| Crystal | Symmetry | System | Functional | Remark | Result |
|---|---|---|---|---|---|
| AlSiOxNy glass (Al:Si = 53:47, O:N = 74:26) | - | - | ML-hybrid DFT (HSE06) | a learned potential made the glass | predicted band gap (tail states included) 4.48 eV |
| AuIn₂(111)/single-layer BiOBr contact | - | - | ML-r²SCAN+rVV10 with HSE06 band edges | this method failed a lab check | Schottky barrier to the conduction band -0.41 eV |
| NiMn2S4 | C2/m | - | ML-DFT (r2SCAN) | - | rigidity modulus 38.7 GPa |
| MgRu₂Ge | Cmcm, orthorhombic | neutral Ru vacancy, Ru-rich regime | ML-DFT (r2SCAN) | - | E_form 0.58 eV |
| CdZnSi₂P₄ | I4̄, tetragonal | Fe substituting for Zn | ML-r²SCAN with HSE06 band edges | further charges may be stable | trap level Et − Ev (0/-) 1.63 eV |
| N₁₈H₈S₆ | P4bm, tetragonal | - | ML-r²SCAN+rVV10 | - | ΔEf 0.10 eV/atom |
| Na(110)/Zr-terminated SrZrO₃(010) | - | - | ML-r²SCAN+rVV10 with HSE06 band edges | - | Schottky barrier to the conduction band 0.46 eV |
| Al₀.₄₁Si₀.₃₇Zr₀.₂₂O₁.₇₉₅ glass | - | - | ML-r²SCAN with HSE06's shift | a learned potential made the glass; this method failed a lab check | predicted Tauc gap energy ET 5.67 eV |
| amorphous Si84Zr16 oxide | - | - | ML-r²SCAN with HSE06's shift | a learned potential made the glass; this method failed a lab check | predicted Tauc gap energy ET 6.11 eV |
| SiAlOxNy glass (Si:Al = 82:18, O:N = 49:51) | - | - | ML-r²SCAN+rVV10 | a learned potential made the glass | density (d) 2.83 g/cm³ |
| LaCoC2 | P41 | neutral La vacancy, La-rich | ML-DFT (r2SCAN) | - | E_form 4.44 eV |
| rhombohedral BaTiF₆(011̄2)/tetragonal CuAlS₂(110) interface | - | - | ML-r²SCAN+rVV10 with HSE06 band edges | - | Ev(BaTiF₆) - Ev(CuAlS₂) -5.17 eV |
| ZnAlAsS | R3m, rhombohedral | P substituting for S | an ML model of the study of a defect (r²SCAN, against HSE06's band edges) | further charges may be stable | mid-gap defect formation energy in the most favourable chemical-potential limit 0.01 eV |
| Ba6Ge2Bi3Te6S4 | P1 | - | ML-rev-vdW-DF2 | - | ΔEf -1.22 eV/atom |
| Ca (calcium) | Im3̄m, cubic | dilute limit of Cu doping | ML-DFT (r2SCAN) | - | E_sol relative to the pure solute element 0.72 eV |
| CaB₂C₂ | I4/mcm, tetragonal | - | ML-HSE06+D3 | - | predicted band gap 0.94 eV |
| Os/AlGaN₂(0001) Schottky contact | - | - | ML-r²SCAN with HSE06 band edges | this method failed a lab check | Schottky barrier to the conduction band 2.65 eV |
| orthorhombic PtO₂(010) grown on TiO₂(100) [P4₂/mnm] | - | - | ML-r²SCAN+rVV10 | this method failed a lab check | interface separation energy 2.05 J/m^2 |
| Ge₀.₁₈As₀.₀₇Se₀.₇₅ glass | - | - | an ML model of a learned potential | - | mass per unit volume 3.99 g/cm³ |
| MoN₂ (molybdenum dinitride) | Cmc2₁, orthorhombic | (010) surface plane | ML-DFT (r2SCAN) | - | vacuum work function 5.48 eV |
| Na₃Er₂TmSe₆O₂₄ | Amm2, orthorhombic | - | ML-DFT (r2SCAN) | - | B0 61 GPa |
| bilayer TaOsTe₄ | - | - | ML-r²SCAN+rVV10 | this method failed a lab check | separation work 0.364 J/m^2 |
| Y₅Pd₄Ge₆(001) | Immm, orthorhombic | - | ML-DFT (r2SCAN) | - | vacuum work function 3.09 eV |
| La(111)/LiNbO₃(112̄0) | - | - | ML-r²SCAN+rVV10 with HSE06 band edges | - | Schottky barrier to the conduction band 0.58 eV |
| BaAl4Se7 | Pc | - | ML-HSEsol | - | high-frequency dielectric constant 5.16 |
| Cr2CuMo2O6 | P-1 | - | ML-r²SCAN+U | - | mh 4.4 m0 |
| Ba3CaLaGaCoS8 | P1 | - | ML-r²SCAN+rVV10 | - | electron effective mass 8.5 m0 |
| Pb(111)/single-layer α-In₂Se₃ (tetrahedral In down) contact | - | - | ML-r²SCAN+rVV10 | - | unrelaxed interfacial cleavage energy 0.33 J/m^2 |
| Hg2CdZnS4 | Pmn21 | - | ML-hybrid DFT (HSE06) | - | predicted band gap 1.46 eV |
| SrMnV2O7 | P21/c | - | ML-r²SCAN+U | - | electron effective mass 10.6 m0 |
| TiGa3 on SiGe(001) | - | - | ML-r²SCAN with HSE06 band edges | this method failed a lab check | Schottky barrier to the conduction band 0.57 eV |
| LiSr₃OsO₆ | C2, monoclinic | - | ML-DFT (r2SCAN) | - | low-frequency dielectric constant 15.3 |